Al2CuY6 in P42/mnm, Cu and Y on each other's sites, charge: 0 by ML-r2SCAN meta-GGA => energy cost of swapping two nearby atoms 1.81 eV